# Neural-network predictions for known or invented materials

Calculations on an Ag (001)/ZnGa2O4 (001) stack with ML-r²SCAN+rVV10 with HSE06 band edges yield an n-type barrier height of 1.0 eV.
With ML-r2SCAN, we obtain for monoclinic Ca3As3N7 (P2/c) a CBM effective mass of 0.5 mₑ.
With ML-r²SCAN+rVV10, we obtain for a (001) slab of monoclinic HfF2(SF4) (C2/m) an IP of 7.8 eV.
With ML-HSE06, we obtain for trigonal Cs3Rb2KAs2 (P3m1) a predicted electronic band gap of 0.5 eV.
Calculations on amorphous barium-germanium-sulfur (18 at.% Ba, 43 at.% Ge and 39 at.% S) with ML-r²SCAN+rVV10 (remark: a learned potential made the glass) yield a dens. of 4.3 g/cc.
With ML-r²SCAN with HSE06 band edges, we obtain for a H interstitial in orthorhombic BaCu2Se2 (Pnma) (remark: further charges may be stable) a donor level (+/0) above E_v of 0.5 eV.
With ML-r²SCAN with HSE06's shift, we obtain for amorphous Al53P26Cu21 oxide (remark: a learned potential made the glass; this method failed a lab check) a predicted optical gap E_opt from Tauc extrapolation of 4.7 eV.
With ML-r2SCAN, we obtain for Zr3WN6 (Cmc21) a CBM effective mass of 1.2 mₑ.
With ML-r²SCAN+rVV10, we obtain for Sb2Te3 monolayer/CoSi2 (111) an unrelaxed work of adhesion of 0.7 J/m^2.
Calculations on monoclinic TlCuHfS3 (P21/m) (at 300 kelvin) with ML-r²SCAN+rVV10 yield a κ_L (isotopically pure) of 1.2 W/m-K.
With ML-PBEsol, we obtain for rhombohedral ScNb7Si2As2C4 (R3) a resistivity ρ at 300 K of 52 μΩ-cm.
Calculations on GaSb0.5As0.5/In0.9375Ga0.0625As0.25P0.75, strained to InP (001) with ML-HSE06+SOC (remark: this method failed a lab check) yield a valence band offset (GaAs0.5Sb0.5 relative to In0.9375Ga0.0625As0.25P0.75) of 0.7 eV.
Calculations on a-Hf19.3Si8.3Al6.9O65.5 with ML-r²SCAN+rVV10 (remark: a learned potential made the glass) yield a Young's modulus of 125 GPa.
With ML-r2SCAN, we obtain for the (10-12) trigonal Ho2ScHfMo4Os4 surface (P3m1) a surface energy per unit area of 2.5 J/m^2.
With ML-r²SCAN with HSE06 band edges, we obtain for a Mo-for-Mg substitution in cubic MgBe7Se8 (F-43m) (Δμ at the growth limit of lowest defect ΔH_f) (remark: further charges may be stable) a formation energy ΔE_f with the Fermi level at the center of the bandgap of 1.8 eV.
Calculations on the triclinic HfZrO4 (001) [baddeleyite (001)]/hexagonal MoS2 (0001) interface with ML-r²SCAN+rVV10 (remark: this method failed a lab check) yield a W_sep of 0.4 J/m^2.
Calculations on the (10-1) monoclinic Sr2Cs2ZrSe5 surface (C2/m) (from the bulk band edges) with ML-HSE06 yield an IP of 4.4 eV.
With ML-r²SCAN+rVV10, we obtain for MoSe2 monolayer/AuAl2 (111) an unrelaxed work of adhesion of 0.6 J/m^2.
With ML-r²SCAN+U, we obtain for NbV2Co3O12 (I41/amd) a shear modulus of elasticity of 88 GPa.
With ML-r²SCAN+rVV10, we obtain for the (111) tetragonal Sr2TaO4 surface (I4/mmm) an E_vac − E_F of 2.8 eV.
Calculations on monoclinic La15B4TeC2I22 (C2/m) with ML-r²SCAN+rVV10 yield a predicted electronic band gap of 0.0 eV.
Calculations on the (20-1) surface of Li2AgPaS4 (P2/m) (from the bulk band edges) with ML-r²SCAN+rVV10 yield an IP of 5.2 eV.
Calculations on orthorhombic CsLiCaI3Br (Pnma) with ML-r2SCAN yield an ε_inf of 3.1.
Calculations on cubic Cs2AgCeI6 (Fm-3m) with ML-r²SCAN+U+rVV10 yield a hole effective mass m_h* of 4 mₑ.
Calculations on amorphous As77Mg23 oxide with ML-HSE06 (remark: a learned potential made the glass) yield a predicted energy gap including band tails of 4.4 eV.
With ML-r2SCAN, we obtain for triclinic Mg2Al2Se2S3 (P1) a shear modulus of elasticity of 20 GPa.
With ML-r2SCAN, we obtain for tetragonal LaAuSn6 (P4/mmm) a predicted electronic band gap of 0.0 eV.
Calculations on monoclinic Ca6AuAg2 (C2/m) with ML-r2SCAN yield a Drude plasma frequency of 3.4 eV.
Calculations on an amorphous Pr0.5Zr0.5O0.7N0.7/InAs gate stack with ML-r²SCAN with hybrid band edges (remark: a learned potential made the glass; this method failed a lab check; 4f levels left out) yield a conduction band offset (CBO, Pr0.5Zr0.5O0.7N0.7 relative to InAs) of 2.2 eV.
With ML-r²SCAN+rVV10 with HSE06 band edges, we obtain for a Cd (0001)/YVO4 (100) stack an n-type barrier height of 0.3 eV.
With ML-r²SCAN+rVV10, we obtain for monoclinic RaFe3TcO9 (P21) a shear modulus of elasticity of 33 GPa.
With ML-r2SCAN, we obtain for orthorhombic MgPtO3 (Cmcm) (at 300 kelvin) a κ_L (isotopically pure) of 14 W/m-K.